formula; symmetry; system; method; total energy change on exchanging the positions of two nearby atoms [eV]
BaAuSnTe3; P21/m; Ba and Sn on each other's sites, charge: 0; ML-r²SCAN; 0.60
CoS; Pnma; S/Co site exchange, charge: 0; ML-r²SCAN; 5.20